a-P16Te27Se57 (at.%) by ML-r²SCAN with HSE06's shift (remark: a learned potential made the glass; this method failed a lab check) → estimated Tauc bandgap E_g 1.00 eV
a-Te47Se53 (at.%) by ML-r²SCAN with HSE06's shift (remark: a learned potential made the glass; this method failed a lab check) → estimated Tauc bandgap E_g 0.76 eV
a-Si0.82Sr0.18O0.53N0.86 by ML-r²SCAN with HSE06's shift (remark: a learned potential made the glass; this method failed a lab check) → estimated Tauc bandgap E_g 4.77 eV
a-Y2O3–P2O5–TeO2 (53.8 mol% Y2O3, 34.9 mol% P2O5, 11.3 mol% TeO2) by ML-r²SCAN with HSE06's shift (remark: a learned potential made the glass; this method failed a lab check) → estimated Tauc bandgap E_g 5.32 eV
a-SiO2–La2O3–Al2O3 (60.1 mol% SiO2, 25.2 mol% La2O3, 14.7 mol% Al2O3) by ML-r²SCAN with HSE06's shift (remark: a learned potential made the glass; this method failed a lab check) → estimated Tauc bandgap E_g 6.39 eV
a-La2O3–HfO2 (66.7 mol% La2O3, 33.3 mol% HfO2) by ML-r²SCAN with HSE06's shift (remark: a learned potential made the glass; this method failed a lab check) → estimated Tauc bandgap E_g 5.08 eV
a-Si0.98Nb0.02O1.83N0.12 by ML-r²SCAN with HSE06's shift (remark: a learned potential made the glass; this method failed a lab check) → estimated Tauc bandgap E_g 5.23 eV
a-HfO2–MgO (66 mol% HfO2, 34 mol% MgO) by ML-r²SCAN with HSE06's shift (remark: a learned potential made the glass; this method failed a lab check) → estimated Tauc bandgap E_g 5.59 eV
a-La2O3–PbO (49.3 mol% La2O3, 50.7 mol% PbO) by ML-r²SCAN with HSE06's shift (remark: a learned potential made the glass; this method failed a lab check) → estimated Tauc bandgap E_g 2.87 eV
a-La2O3–SiO2–Y2O3–ZrO2 (36.1 mol% La2O3, 30.1 mol% SiO2, 14.3 mol% Y2O3, 19.5 mol% ZrO2) by ML-r²SCAN with HSE06's shift (remark: a learned potential made the glass; this method failed a lab check) → estimated Tauc bandgap E_g 5.48 eV
amorphous Si92Mg8 oxynitride with 50% N by ML-r²SCAN with HSE06's shift (remark: a learned potential made the glass; this method failed a lab check) → estimated Tauc bandgap E_g 5.14 eV
amorphous Hf63Zr20Al17 oxide by ML-r²SCAN with HSE06's shift (remark: a learned potential made the glass; this method failed a lab check) → estimated Tauc bandgap E_g 5.38 eV
amorphous Zr47La46Ba7 oxide by ML-r²SCAN with HSE06's shift (remark: a learned potential made the glass; this method failed a lab check) → estimated Tauc bandgap E_g 5.19 eV
amorphous In19Ge27Te23Se31 by ML-r²SCAN with HSE06's shift (remark: a learned potential made the glass; this method failed a lab check) → estimated Tauc bandgap E_g 0.66 eV
a-Y2O3–Al2O3 (90 mol% Y2O3, 10 mol% Al2O3) by ML-r²SCAN with HSE06's shift (remark: a learned potential made the glass; this method failed a lab check) → estimated Tauc bandgap E_g 5.28 eV
amorphous Zr49Ti27Nb15Ta9 oxide by ML-r²SCAN with HSE06's shift (remark: a learned potential made the glass; this method failed a lab check) → estimated Tauc bandgap E_g 4.29 eV
amorphous Sn63Zr19In13Al5 oxide by ML-r²SCAN with HSE06's shift (remark: a learned potential made the glass; this method failed a lab check) → estimated Tauc bandgap E_g 2.94 eV
amorphous Si96Ta4 oxide by ML-r²SCAN with HSE06's shift (remark: a learned potential made the glass; this method failed a lab check) → estimated Tauc bandgap E_g 6.66 eV
a-Ga27Ge25Te31Se17 (at.%) by ML-r²SCAN with HSE06's shift (remark: a learned potential made the glass; this method failed a lab check) → estimated Tauc bandgap E_g 0.85 eV
amorphous Zr56Co44 oxynitride with 55% N by ML-r²SCAN with HSE06's shift (remark: a learned potential made the glass; this method failed a lab check) → estimated Tauc bandgap E_g 2.84 eV
a-Al2O3–ZrO2–HfO2 (30.7 mol% Al2O3, 37.9 mol% ZrO2, 31.4 mol% HfO2) by ML-r²SCAN with HSE06's shift (remark: a learned potential made the glass; this method failed a lab check) → estimated Tauc bandgap E_g 5.45 eV
a-Al2O3–B2O3–SiO2 (53.2 mol% Al2O3, 27 mol% B2O3, 19.8 mol% SiO2) by ML-r²SCAN with HSE06's shift (remark: a learned potential made the glass; this method failed a lab check) → estimated Tauc bandgap E_g 6.39 eV
amorphous Ni54Mg31Zn15 oxide by ML-r²SCAN with HSE06's shift (remark: a learned potential made the glass; this method failed a lab check) → estimated Tauc bandgap E_g 3.64 eV
a-Hf0.6La0.4O0.72N0.72 by ML-r²SCAN with HSE06's shift (remark: a learned potential made the glass; this method failed a lab check) → estimated Tauc bandgap E_g 3.13 eV